# Learned estimates of DFT results for real and hypothetical materials (not first-principles results)

With ML-r²SCAN+rVV10, we obtain for cubic Cu3Co12Fe3Ga6P2Se30(111) (space group F-43m) a specific surface energy of 0.9 J m⁻².